Estimates for ideal, clean interfaces

estimated r²SCAN+rVV10 gives Fm-3m TbAs(100) deposited on P4/mmm MnPd(001) a W_sep of 3.2 J/m².
estimated r²SCAN+rVV10 predicts that I41/amd YSi2(103) deposited on R-3 BiI3(0001) (remark: this method failed a lab check: work of separation) has a W_sep of 0.3 J/m².
estimated r²SCAN+rVV10 gives P-3m1 Cs2PtC2(11-20) deposited on Pnma SrGd2O4(001) a W_sep of 1.1 J/m².
estimated r²SCAN+rVV10 gives Pm-3m LaPd3(100) deposited on P4132 Mo3Al2C(100) a W_sep of 4.2 J/m².
estimated r²SCAN+rVV10 predicts that I4/mmm Ba4As2O(001) deposited on Fm-3m RbCl(100) has a W_sep of 0.3 J/m².
estimated r²SCAN+rVV10 predicts that P4/mmm FePt(101) deposited on Ibam V6Si5(110) has a W_sep of 4.1 J/m².
estimated r²SCAN+rVV10 gives scheelite-type HfGeO4(001) covered by Rh(111) (remark: this method failed a lab check: a work of adhesion's change between two substrates) a W_sep of 1.3 J/m².
estimated r²SCAN+rVV10 gives P63/mmc Ta4AlC3(0001) deposited on P63mc CdSe(10-10) (remark: this method failed a lab check: work of separation) a W_sep of 1.9 J/m².